Estimates, from a fitted model

# ML-estimated band-gap energy [eV]
SbCl0.33I2.67 2.20
Y0.9Sc0.1O0.7H1.6 3.10
Cd2Dy0.8Eu0.2VO6 3.05
Be3As2 (beryllium arsenide) 1.33
MgAl2O0.04Se3.96 3.46
B2S3O12 7.95
K4CaHg4Pd2Cl18 2.46
La2IrNiO6 0.40